junction between GaN and In0.1875Al0.3125Ga0.5N, coherently strained to (0001)-oriented AlN; ML-HSE06+SOC (remark: this method failed a lab check); ΔE_v (GaN relative to In0.1875Al0.3125Ga0.5N) 0.0 eV
HfNaN5O2 (P21); ML-r²SCAN+rVV10; conduction-band effective mass 2.8 m_e